Surrogate-model predictions

{"formula": "TiS₃(001) grown on RuGe(100)", "xc": "ML-predicted r²SCAN+rVV10", "ideal work of separation (W_sep) [J/m²]": 1.18}